Estimates, from a fitted model

For each compound: ML-estimated band gap [electron volts]; ML-estimated bulk modulus [gigapascals]; ML-estimated ΔH_f [eV/atom]
Cd$_{2}$ZnO$_{2}$Cl$_{2}$ | 3.37 69 -1.46
ordered RbGdZn$_{2}$Se$_{0.5}$S$_{3.5}$ | 3.17 41.7 -1.53
FeBi(TeO3)3 | 2.43 56 -1.26
H$_{12}$RuISe$_{4}$Cl$_{2}$O$_{2}$ | 1.98 14.0 -0.52
K$_{6}$CuSi$_{1.9}$Ge$_{0.1}$O$_{8}$ | 2.77 45.0 -2.27
N$_{2}$TeS$_{2}$Br$_{2}$ | 2.08 12.6 0.18
Ti$_{3}$ZrV$_{2}$O$_{9}$ | 0.24 176 -3.09
Na0.21K0.79AsSe2 | 1.93 17.0 -0.66
SrAg$_{2}$SnS$_{4}$ | 1.59 40.4 -0.86
Ca6Mn3Si7O23 | 5.03 102 -3.16
RbCrTe$_{10}$O$_{2}$ | 0.58 24.7 -0.43
VGaTeBr$_{10}$ | 2.04 10.0 -0.75
Sr$_{0.0906}$Ba$_{1.7214}$H$_{2.618}$Br (No. 164) | 3.04 28.7 -1.20
KNa$_{3}$TeO$_{5}$ | 3.46 62 -1.77
Rb0.06K0.94AlS2O8 | 8.04 34.8 -2.17
K$_{0.96}$Li$_{0.04}$ClO$_{3}$ (No. 11) | 8.05 17.7 -0.83